Machine-learning estimates, not calculations

We ran ML-estimated r2SCAN+rVV10 on TiAl (101)/orthorhombic perovskite-type LaGaO3 (010) (remark: this method failed a lab check: a work of adhesion's change between two substrates) and found that its ideal work of separation is 2.86 J m⁻².

We ran ML-estimated r2SCAN+rVV10 on tetragonal Ba2CaWO6 (101) deposited on orthorhombic CsCuO (010) and found that its ideal work of separation is 1.12 J m⁻².

When tetragonal Sn (101) deposited on cubic Si (111) is calculated with ML-estimated r2SCAN+rVV10 (remark: this method failed a lab check: work of separation), the ideal work of separation is 2.04 J m⁻².

When D03 Fe3Si (111) deposited on orthorhombic Cs2P3 (111) is calculated with ML-estimated r2SCAN+rVV10 (remark: this method failed a lab check: work of separation), the ideal work of separation is 1.08 J m⁻².

We ran ML-estimated r2SCAN+rVV10 on α-Co2Si (001) deposited on hexagonal VB2 (10-12) and found that its ideal work of separation is 4.13 J m⁻².

When CsCl-type YAg (110) deposited on monoclinic TaSe3 (10-2) is calculated with ML-estimated r2SCAN+rVV10, the ideal work of separation is 1.97 J m⁻².

When Sb (0001)/Sc-terminated aluminium diboride-type ScB2 (11−21) is calculated with ML-estimated r2SCAN+rVV10 (remark: this method has passed no lab check, and failed one on pairs that react), the ideal work of separation is 1.36 J m⁻².

We ran ML-estimated r2SCAN+rVV10 on Tl (0001)/C (111) (diamond type) (remark: this method failed its lab check) and found that its ideal work of separation is 0.66 J m⁻².

When Pm-3m LaPb3(110) on P-6m2 NbN(10-10) is calculated with ML-estimated r2SCAN+rVV10, the ideal work of separation is 1.54 J m⁻².

When cubic BeSe (100) deposited on hexagonal AlN (11-20) is calculated with ML-estimated r2SCAN+rVV10, the ideal work of separation is 2.09 J m⁻².

When tetragonal Pt2Si (112) deposited on GdFeO3-type SrRuO3 (010) is calculated with ML-estimated r2SCAN+rVV10, the ideal work of separation is 1.88 J m⁻².

We ran ML-estimated r2SCAN+rVV10 on tetragonal CuInSe2 (101) deposited on orthorhombic PbO (100) and found that its ideal work of separation is 0.29 J m⁻².

When Cmcm DyCl3(001) on Fm-3m NaCl(110) is calculated with ML-estimated r2SCAN+rVV10, the ideal work of separation is 0.18 J m⁻².

When orthorhombic Nb5B6 (010) deposited on hexagonal MoS2 (0001) is calculated with ML-estimated r2SCAN+rVV10 (remark: this method failed a lab check: work of separation), the ideal work of separation is 1.78 J m⁻².

When P63/mmc Lu(10-10) on P21/m ZrS3(001) is calculated with ML-estimated r2SCAN+rVV10 (remark: this method failed a lab check: work of separation), the ideal work of separation is 2.67 J m⁻².

When face-centered cubic Pt (111) deposited on tetragonal Ta5Ge3 (101) is calculated with ML-estimated r2SCAN+rVV10, the ideal work of separation is 5.35 J m⁻².

When body-centered cubic Ta (100) deposited on tetragonal SrNb4O6 (001) is calculated with ML-estimated r2SCAN+rVV10, the ideal work of separation is 2.22 J m⁻².

We ran ML-estimated r2SCAN+rVV10 on Im-3m Li(110) on Pnma CaZrO3(010) (remark: this method failed a lab check: work of separation) and found that its ideal work of separation is 1.11 J m⁻².

When trigonal Co2AlSi2 (0001) deposited on L12 Ni3Si (110) is calculated with ML-estimated r2SCAN+rVV10, the ideal work of separation is 4.78 J m⁻².

We ran ML-estimated r2SCAN+rVV10 on rhombohedral BaTiO3 (11-20) deposited on orthorhombic CaZrO3 (010) and found that its ideal work of separation is 1.44 J m⁻².

When cubic ScPdSb (100) deposited on cubic BaF2 (110) is calculated with ML-estimated r2SCAN+rVV10, the ideal work of separation is 0.79 J m⁻².

We ran ML-estimated r2SCAN+rVV10 on tetragonal RbAgO (110) deposited on trigonal TiS2 (0001) and found that its ideal work of separation is 0.51 J m⁻².

We ran ML-estimated r2SCAN+rVV10 on P21/m Ir4Si5(001) on I4/mcm SrS2(112) (remark: this method failed a lab check: work of separation) and found that its ideal work of separation is 1.43 J m⁻².

When cubic SrMg (111) deposited on cubic Ca (111) is calculated with ML-estimated r2SCAN+rVV10, the ideal work of separation is 1.08 J m⁻².

When hexagonal WC (10-10) deposited on B35 CoSn (10-10) is calculated with ML-estimated r2SCAN+rVV10, the ideal work of separation is 3.63 J m⁻².

We ran ML-estimated r2SCAN+rVV10 on tetragonal ZrSiS (001) deposited on pyrochlore Bi2Ru2O7 (110) and found that its ideal work of separation is 1.5 J m⁻².

We ran ML-estimated r2SCAN+rVV10 on Fm-3m Au(110) on Fd-3m Gd2Sn2O7(110) (remark: this method failed a lab check: work of separation) and found that its ideal work of separation is 0.84 J m⁻².

When Pm-3n Nb3Sn(110) on I4/mmm VNi3(101) is calculated with ML-estimated r2SCAN+rVV10, the ideal work of separation is 5.13 J m⁻².

When CrB-type TaB (010) deposited on hexagonal PdTe (10-10) is calculated with ML-estimated r2SCAN+rVV10, the ideal work of separation is 3.52 J m⁻².

We ran ML-estimated r2SCAN+rVV10 on Fm-3m HfN(100) on Pm-3m KTaO3(110) (remark: this method failed a lab check: work of separation) and found that its ideal work of separation is 1.84 J m⁻².

We ran ML-estimated r2SCAN+rVV10 on tetragonal Nb3Si2 (100) deposited on tetragonal Zr9S2 (001) and found that its ideal work of separation is 3.87 J m⁻².

When CuZn (110)/orthorhombic perovskite-type CaTiO3 (100) is calculated with ML-estimated r2SCAN+rVV10 (remark: this method failed a lab check: a work of adhesion's change between two substrates), the ideal work of separation is 0.91 J m⁻².